V$_{4}$La$_{3}$TlO$_{16}$ (space group C222) by ML-DFT-r2SCAN → total (electronic + ionic) dielectric constant 14.2
Ta$_{2}$Se/ML BiOCl contact by ML-r2SCAN+rVV10 → ideal work of separation (unrelaxed) 0.26 J/m2